Estimates, from a fitted model

For each compound: ML-estimated band gap E_g [eV]; ML-estimated heat of formation [eV/atom]; ML-estimated Debye temperature [K]; ML-estimated melting point T_m [K]
Cu2GeSe2.34S0.66: 1.1, -0.31, 258, 985
Na3LiTiTe4 (P-43m, No. 215): 1.7, -0.9, 139, 842
Cd3Zn0.9Ba0.1Se4: 1.9, -0.77, 195, 1424
ZnRe0.59Mo0.41O4: 3.2, -1.8, 325, 1293
KEuBr3: 3.0, -2.3, 151, 927
La4Ba(AsS5)2: 2.3, -1.8, 275, 1481
Tb4InPS9 (Aea2): 2.3, -1.7, 279, 1493
AlClF6: 4.7, -2.0, 309, 395